ML-r2SCAN with HSE06 band edges gives a Nb-for-Ti substitution in Ca2 O4 Ti1 (#62) (in the growth environment that most promotes this defect) (remark: further charges may be stable) a formation energy with Fermi level in mid gap of -0.22 eV. ML-r2SCAN with HSE06 band edges predicts that an Al-for-Ti substitution in Ba4 O10 Pt1 Ti2 (#64) (in the growth environment that most promotes this defect) (remark: further charges may be stable) has a formation energy with Fermi level in mid gap of -0.45 eV.